Estimated by a model fitted to DFT

trigonal TiSe₂(0001) on top of tetragonal Mo₃B₂(110) | ML-predicted r2SCAN+rVV10 | work of separation 2.27 J m⁻²
Pm-3m Sc3InN(100) on Fm-3m ZrN(100) | ML-predicted r2SCAN+rVV10 | work of separation 3.87 J m⁻²
cubic DyH₂(110) on top of C15 YNi₂(111) | ML-predicted r2SCAN+rVV10 | work of separation 2.17 J m⁻²
cubic NaF(100) on top of cubic Rb₂SnCl₆(100) | ML-predicted r2SCAN+rVV10 | work of separation 0.17 J m⁻²
film of Ca(001) on Ta-terminated TaN(0001) (tungsten carbide structure) | ML-predicted r2SCAN+rVV10 (remark: this method has passed no lab check, and failed one on pairs that react) | work of separation 2.49 J m⁻²
Im-3m Ta(110) on Fm-3m RbBr(100) | ML-predicted r2SCAN+rVV10 (remark: this method failed a lab check: work of separation) | work of separation 0.41 J m⁻²
tetragonal Mo₃B₂(201) on top of tetragonal LaOCl(001) | ML-predicted r2SCAN+rVV10 (remark: this method failed a lab check: work of separation) | work of separation 0.55 J m⁻²
I4/m Nb5Se4(100) on Fm-3m Mg2Sn(110) | ML-predicted r2SCAN+rVV10 (remark: this method failed a lab check: work of separation) | work of separation 0.47 J m⁻²
tetragonal NbAs(001) on top of tetragonal BaO₂(001) | ML-predicted r2SCAN+rVV10 (remark: this method failed a lab check: work of separation) | work of separation 4.34 J m⁻²
AgMg(110) on CoSi(001) (FeSi structure) | ML-predicted r2SCAN+rVV10 (remark: this method has passed no lab check, and failed one on pairs that react) | work of separation 2.41 J m⁻²
I41/amd Sn(100) on R-3 Y6WO12(11-20) | ML-predicted r2SCAN+rVV10 (remark: this method failed a lab check: work of separation) | work of separation 0.73 J m⁻²
cubic ZrMo₂(110) on top of cubic AgCl(110) | ML-predicted r2SCAN+rVV10 (remark: this method failed a lab check: work of separation) | work of separation 2.66 J m⁻²
Pm-3m HoTl(111) on R-3m CuRhO2(10-14) | ML-predicted r2SCAN+rVV10 (remark: this method failed a lab check: work of separation) | work of separation 4.09 J m⁻²
P-43m Cu3VS4(100) on Fd-3m C(100) | ML-predicted r2SCAN+rVV10 | work of separation 1.82 J m⁻²
orthorhombic V₂B₃(111) on top of rhombohedral Cs₂O(0001) | ML-predicted r2SCAN+rVV10 (remark: this method failed a lab check: work of separation) | work of separation 0.6 J m⁻²
fcc Rh(111) on top of cubic LaPt₂(111) | ML-predicted r2SCAN+rVV10 | work of separation 4.07 J m⁻²
cubic RhSi(100) on top of tetragonal Hf₃Ge₂(100) | ML-predicted r2SCAN+rVV10 | work of separation 3.4 J m⁻²
orthorhombic Ag₃PS₄(010) on top of orthorhombic Ge₂ON₂(100) | ML-predicted r2SCAN+rVV10 | work of separation 0.87 J m⁻²
TaN(101̄1) [P6̄2m] on top of fcc Ag(100) | ML-predicted r2SCAN+rVV10 | work of separation 1.99 J m⁻²
P6/mmm SrAg5(0001) on Pcca BiGaO3(010) | ML-predicted r2SCAN+rVV10 (remark: this method failed a lab check: work of separation) | work of separation 1.49 J m⁻²
rhombohedral Zr₃O(0001) on top of cubic Mo₃Si(110) | ML-predicted r2SCAN+rVV10 | work of separation 4.41 J m⁻²
rhombohedral CsGeI₃(112̄0) on top of rhombohedral RbErO₂(0001) | ML-predicted r2SCAN+rVV10 | work of separation 0.23 J m⁻²
P-3m1 Sb2Te(0001) on P63/mmc LiO(10-10) | ML-predicted r2SCAN+rVV10 (remark: this method failed a lab check: work of separation) | work of separation 0.26 J m⁻²
cubic YPt₃(100) on top of orthorhombic Sr₂PdO₃(001) | ML-predicted r2SCAN+rVV10 (remark: this method failed a lab check: work of separation) | work of separation 1.66 J m⁻²